Machine-learning estimates, not calculations

Formula; Space group; Case; Method; Remark; Result
MgO; Fm-3m; N on O's site next to interstitial K; ML-estimated HSE; shallow levels aren't counted; charge-state transition level (+2/+1) referenced to the VBM 0.66 eV
4H-SiC; P63mc; S_C–Ti_C center; ML-estimated HSE; shallow levels aren't counted; charge-state transition level (+1/0) referenced to the VBM 2.81 eV
beta-Ga2O3; C2/m; N on O's site next to interstitial O; ML-predicted HSE; shallow levels aren't counted; charge-state transition level (+2/+1) referenced to the VBM 1.83 eV
alpha-quartz SiO2; P3221; Sn on Si's site next to a vacancy of O; estimated HSE; shallow levels aren't counted; charge-state transition level (+2/0) referenced to the VBM 2.13 eV